Estimates, from a fitted model

For each compound: ML-estimated C13 [GPa]; ML-estimated highest phonon frequency ω_max [cm⁻¹]
Mo<sub>0.98</sub>Ti<sub>0.02</sub>Se<sub>2</sub> is 11, 360
trigonal Co<sub>0.05</sub>Ca<sub>0.95</sub>H<sub>2</sub>O<sub>2</sub> (P-3m1, No. 164) is 10, 3929
SiNiO3 is 90, 1001
Ca<sub>13</sub>Ga<sub>6</sub>H<sub>8</sub>N<sub>12</sub> is 38, 1683
IrI3 is 16, 190
GaAsSe<sub>4</sub> is 20, 309
Sr(RbO)2 is 21, 298
EuCoF is 47, 274
KLiSeO4 is 19, 939
ZnH<sub>2</sub> is 16, 1785